monoclinic Cu$_3$Cr(PO$_4$)$_4$ (space group P2/m, no. 10) / ML-DFT-HSE06 / predicted band gap: 0.57 eV
monoclinic SrLa$_5$P$_6$(131) surface (space group C2/m, no. 12) / ML-r2SCAN+rVV10 / surface energy: 0.78 J/m2
TaP2 (space group C2/m), (110) surface / ML-DFT-PBEsol / work function: 5.02 eV
monoclinic Zn$_2$VIO$_7$ (space group Pc, no. 7) / ML-r2SCAN and HSE06 / electronic permittivity: 3.98